These calculated values have been blurred a little, so none is exact

formula; space group; case; theory; remark; result
Ge; -; antimony–silicon defect pair (Sb_Ge–Si_Ge); approximate HSE06; -; pair binding energy (positive = bound) for Sb_Ge^+ + Si_Ge^0 -> (Sb_Ge-Si_Ge)^+ -0.46 eV
ordered Hf0.5Zr0.5O2; Pc, monoclinic; lanthanum–nitrogen defect pair (La_Zr–N_O), an ordered alloy; approximate HSE06; -; pair binding energy (positive = bound) for La_Zr^- + N_O^3+ -> (La_Zr-N_O)^2+ 0.87 eV
alpha-quartz SiO2; P3221; As on Si's site next to As on Si's site; approximate HSE06; the host may rearrange around As_Si–As_Si(0); pair binding energy (positive = bound) for As_Si^- + As_Si^+ -> (As_Si-As_Si)^0 2.2 eV
hexagonal La2O3; -; germanium–silicon defect pair (Ge_La–Si_La); approximate HSE06; -; pair binding energy (positive = bound) for Ge_La^+ + Si_La^+ -> (Ge_La-Si_La)^2+ -0.12 eV
β-Ga2O3; C2/m; Li on Ga's site next to a vacancy of O; approximate HSE06; -; pair binding energy (positive = bound) for Li_Ga^0 + V_O^2+ -> (Li_Ga-V_O)^2+ 0.85 eV
4H-SiC; P63mc; Al on Si's site next to N on C's site; approximate HSE06; -; pair binding energy (positive = bound) for EF at midgap 1.08 eV
ferroelectric orthorhombic HfO2; -; titanium–oxygen defect pair (Ti_Hf–O_i); approximate HSE06; -; pair binding energy (positive = bound) for Ti_Hf^- + O_i^2- -> (Ti_Hf-O_i)^3- 0 eV
monoclinic ZrO2; -; aluminum–germanium defect pair (Al_Zr–Ge_Zr); approximate HSE06; -; pair binding energy (positive = bound) for Al_Zr^- + Ge_Zr^0 -> (Al_Zr-Ge_Zr)^- 0.41 eV
ZnGaInO4; P2/m, monoclinic; nitrogen–nitrogen defect pair (N_O–N_O), an ordered alloy; approximate HSE06; -; pair binding energy (positive = bound) for N_O^- + N_O^- -> (N_O-N_O)^2- -0.48 eV
bixbyite In2O3; Ia-3; C on O's site next to Zr on In's site; approximate HSE06; "C_O–Zr_In(+7) may not be converged; C_O(+6) may not be converged"; pair binding energy (positive = bound) for C_O^6+ + Zr_In^+ -> (C_O-Zr_In)^7+ -2.26 eV
Si; -; gold–sodium defect pair (Au_Si–Na_i); approximate HSE06; -; pair binding energy (positive = bound) for Au_Si^0 + Na_i^+ -> (Au_Si-Na_i)^+ 0.87 eV
GaN; -; cadmium–phosphorus defect pair (Cd_Ga–P_N); approximate HSE06; Cd_Ga–P_N can rearrange into a lower defect; pair binding energy (positive = bound) for Cd_Ga^- + P_N^0 -> (Cd_Ga-P_N)^- -0.42 eV